Estimates only: a machine-learned model predicted what each named method would give, and no value below is a calculation or measurement. Some random noise has been added.

In this work, the neutral-state binding energy for ZnS with Zn at an interstitial site sitting right next to interstitial W at the surrogate HSE06 level is 1.16 eV.
The surrogate r2SCAN data give the solute segregation energy (energy with the dopant at its preferred interface site less that with it in the semiconductor) for Be on a host lattice site located at the SiGe(110)/Ni2Si boundary (remark: an idealized interface) as -1.25 eV.
Turning to In(101) bonded to HfO2(-111) (baddeleyite structure) with N at an areal density of 5.3 nm^-2 in between (remark: not checked against measurements), the surrogate r2SCAN relaxed film-substrate work of separation amounts to 0.6 J/m².
The table lists the surrogate r2SCAN impurity-modified work of separation for La(111) on rock salt-type TaC(110) with H at 7.1 atoms per nm² where the two meet (remark: not checked against measurements) as 3.63 J/m².
With exchange and correlation described by surrogate r2SCAN, the interfacial work of separation for the Y(0001)/tetragonal zirconia-type ZrO2(001) junction incorporating 2.8e14 C atoms per square centimetre (remark: not checked against measurements) is about 1.8 J/m².
What does surrogate HSE06 give for the binding energy (cost of moving the two defects far apart, all species neutral) of the nearest-neighbour configuration of the vanadium interstitial and one Bi atom in place of a host Si atom in SiO2 (P3221)? about 4.5 eV.
Method: surrogate r2SCAN; property: segregation energy (energy change on moving the dopant from inside the semiconductor to its most stable interface site); structure: P substituting for Si located at the Si(001)/W (bcc) boundary (remark: an idealized interface); value: -0.62 eV.
The surrogate r2SCAN number for the dopant segregation energy (best interface site relative to the semiconductor interior, negative if the interface is preferred) of substitutional B on the Si site in the interfacial region of Ca5Ge3/Si(110) (remark: an idealized interface) is -0.56 eV.
For Zn at an interstitial site and one W atom in an interstitial position in adjacent positions in the germanium lattice, the surrogate HSE06 binding energy (drop in energy from two distant neutral defects to one neutral pair) is 0.72 eV.
The predicted defect binding energy (pair and separate parts all uncharged, positive means bound) for an interstitial Li atom immediately neighbouring a single Ta interstitial in SiGe, ordered as zinc blende (the real alloy is random), using surrogate HSE06, is about 0.88 eV.
The surrogate HSE06 value of the neutral-pair binding energy (positive when the pair is more stable than its separate neutral parts) for a single Au atom replacing B with the V_B defect as its nearest neighbour in BN (P63/mmc) is 5.2 eV.
The entry for the Mn interstitial and the H interstitial in adjacent positions in the SiGe, ordered as zinc blende (the real alloy is random) lattice records the surrogate HSE06 pair binding energy (energy of the isolated neutral defects minus that of the neutral pair) as about 1.6 eV.
